Estimated by a model fitted to DFT

[surrogate r²SCAN+rVV10] TiAl(101) on KInTe2(100) (remark: this method failed a lab check: work of separation): work of separation = 1.07 J/m^2
[surrogate r²SCAN+rVV10] I4/m Ti5Te4(100) on P4/mmm MnIr(112): work of separation = 1.98 J/m^2
[surrogate r²SCAN+rVV10] TaN(11-20) (P-62m) on In(001): work of separation = 1.15 J/m^2
[surrogate r²SCAN+rVV10] LaBi(100) on ZrW2(111): work of separation = 2.44 J/m^2